compound, space group, functional, predicted VBM–CBM gap [eV]
Pu14Th7CuAgO30, Fd-3m, ML-r²SCAN+U, 0.00
PO2, C2/m, ML-r²SCAN+rVV10, 4.77